# Properties predicted by machine learning for real and hypothetical materials (not calculations)

| Formula | Space group | Functional | Mean sound speed [km/s] |
|---|---|---|---|
| Ce2Te24Mo15 | R-3m | ML-DFT-r2SCAN | 2.07 |
| ScMgCa3 | P21/m | ML-DFT-r2SCAN | 2.90 |
| V4NiB4Ir | Amm2 | ML-DFT-r2SCAN | 5.12 |
| Sr2KBr5 | P21/c | ML-r2SCAN+rVV10 | 1.99 |
| Ni6MgY3La4Ge2 | Pmm2 | ML-DFT-r2SCAN | 2.17 |
| PtLa2 | Pnma | ML-DFT-r2SCAN | 1.50 |
| Hf2NbSb | P4/mmm | ML-DFT-r2SCAN | 2.69 |
| Sr11La | P6/mmm | ML-DFT-r2SCAN | 1.77 |